{"compound": "IrSn in contact with silicon(111), with Li segregation", "method": "ML-r2SCAN with HSE06 band edges", "remark": "this method failed a lab check", "electron Schottky barrier [eV]": 0.61}
{"compound": "LiCaMn6Nb2O18", "space_group": "C2", "method": "ML-r²SCAN", "optical permittivity ε_opt": 6.19}